Calculated results with some random noise added

Within approximate HSE06, Zr substituting for Al adjacent to N substituting for O in corundum (Al2O3) is found to have a pair binding energy (N_O^{0} + Zr_Al^{+1} → (N_O–Zr_Al)^{+1}, positive = bound) of -0.18 eV.

Within approximate HSE06, a Sn vacancy defect adjacent to Nb substituting for Sn in cassiterite (SnO2) (remark: the host may rearrange around Nb_Sn–v_Sn(0); Nb_Sn–v_Sn can rearrange into a lower defect) is found to have a (0/-2) defect level above the top of the valence band of 1.74 eV.

F substituting for O adjacent to Ca substituting for La in rhombohedral LaAlO3 in R-3c was studied in approximate HSE06, where its (+1/0) defect level above the top of the valence band equals 0.58 eV.

Sn substituting for Hf adjacent to La substituting for Hf in monoclinic HfO2 was studied in approximate HSE06, where its pair binding energy (La_Hf^{-1} + Sn_Hf^{-2} → (La_Hf–Sn_Hf)^{-3}, positive = bound) equals -0.46 eV.

Sc migration by the vacancy mechanism in In2O3 in Ia-3 (bixbyite, on In's site, paired with a vacancy of In, charge -3) was studied in approximate HSE06, where its E_mig for 3D diffusion equals 2.22 eV.

H at an interstitial site adjacent to N substituting for O in cubic Sc2O3 was studied in approximate HSE06, where its (0/-2) defect level below the bottom of the conduction band equals 0.82 eV.

F on C's site next to interstitial F in 4H-SiC in P63mc was studied in approximate HSE06, where its pair binding energy (F_C^{+2} + F_i^{-1} → (F_C–F_i)^{+1}, positive = bound) equals 4.2 eV.

A substitutional Sn impurity adjacent to a substitutional Ge impurity in diamond (C) was studied in approximate HSE06 (remark: Ge_C–Sn_C(0) may not be converged), where its pair binding energy (Ge_C^{0} + Sn_C^{0} → (Ge_C–Sn_C)^{0}, positive = bound) equals -3.21 eV.

Ga substituting for Ge adjacent to Ga substituting for Ge in tetragonal GeO2 was studied in approximate HSE06, where its (0/-1) defect level below the bottom of the conduction band equals 3.28 eV.

An Y vacancy defect adjacent to Zr substituting for Y in cubic Y2O3 was studied in approximate HSE06 (remark: the host may rearrange around Zr_Y–v_Y(+1)), where its (+1/-2) defect level above the top of the valence band equals 2.26 eV.

Ta substituting for Hf adjacent to Al substituting for Zr in ordered Hf0.5Zr0.5O2 in Pc (alloy with ordered site occupancy) was studied in approximate HSE06 (remark: some electrons of Al_Zr–Ta_Hf(-3) may be the host's own), where its (-2/-3) defect level above the top of the valence band equals 5.33 eV.

A substitutional Sb impurity adjacent to a substitutional Ga impurity in diamond-cubic Ge in Fd-3m was studied in approximate HSE06, where its pair binding energy (neutral defects, positive = bound) equals 1.21 eV.

Within approximate HSE06, F at an interstitial site adjacent to Li substituting for Ga in wurtzite GaN (remark: Li_Ga–F_i can rearrange into a lower defect) is found to have a (-1/-2) defect level above the top of the valence band of 1.84 eV.

Within approximate HSE06, He_i migration in bulk 2H-MoS2 (q = 0) is found to have an E_mig within the (0 0 1) plane of 0.66 eV.

Within approximate r2SCAN, Fe_i migration in α-quartz SiO2 (q = +1, unpaired electrons: 3) is found to have an Em along [0 0 1] of 0.09 eV.

A Zr vacancy defect adjacent to Hf substituting for Zr in m-ZrO2 was studied in approximate HSE06 (remark: the host may rearrange around Hf_Zr–v_Zr(-1); Hf_Zr–v_Zr can rearrange into a lower defect; the host may rearrange around v_Zr(-1); v_Zr can rearrange into a lower defect), where its pair binding energy (Hf_Zr^{0} + Vac_Zr^{-1} → (Hf_Zr–Vac_Zr)^{-1}, positive = bound) equals 0.02 eV.

P migration by the interstitial mechanism in Ga2O3 in C2/m (β-phase, charge +5) was studied in approximate r2SCAN (remark: In r2SCAN a form with the displaced host atom further from the guest, or the host further rearranged, lies up to 0.2 eV below the lowest compact form), where its Em along [0 1 0] equals 2.42 eV.

A substitutional Zn impurity adjacent to a substitutional S impurity in c-Si was studied in approximate HSE06, where its pair binding energy (Fermi energy at the conduction band edge, positive = bound) equals 1.69 eV.

As_i migration in β-Si3N4 (q = -1) was studied in approximate HSE06, where its Em along [0 0 1] equals 0 eV.

As on Ga's site next to Cu on Ga's site in zinc-blende GaAs in F-43m was studied in approximate HSE06, where its pair binding energy (As_Ga^{+1} + Cu_Ga^{-2} → (As_Ga–Cu_Ga)^{-1}, positive = bound) equals 1.13 eV.

Sn substituting for Zn adjacent to F substituting for O in wurtzite ZnO was studied in approximate HSE06, where its pair binding energy (neutral defects, positive = bound) equals 0.4 eV.

Within approximate HSE06, a zinc divacancy in zinc-blende ZnSe (remark: v_Zn–v_Zn can rearrange into a lower defect) is found to have a pair binding energy (Fermi energy at the conduction band edge, positive = bound) of -1.72 eV.

Within approximate HSE06, Si substituting for La adjacent to Si substituting for La in hexagonal La2O3 in P-3m1 is found to have a pair binding energy (neutral defects, positive = bound) of 1.08 eV.

B substituting for Mg adjacent to Al substituting for Mg in rock-salt MgO was studied in approximate HSE06 (remark: Al_Mg–B_Mg can rearrange into a lower defect), where its pair binding energy (neutral defects, positive = bound) equals 0.64 eV.